formula  symmetry  case  theory  result
orthorhombic Cu3AlO6  Cmmm, No. 65  -  ML-r2SCAN  elastic constant (C12) 137 GPa
Pr2SiSe5  Pbam  at 300 K  ML-r2SCAN  lattice thermal conductivity in 100 nm grains 0.94 W/(m K)
triclinic SnAg2BaSeS3  P1, No. 1  -  ML-r2SCAN+rVV10  hydrostatic bulk modulus 38 GPa
film of I4/mmm Ca4Sb2O (001) on Fm-3m CaSe (100)  -  -  ML-r2SCAN+rVV10  interface dipole 0.32 eV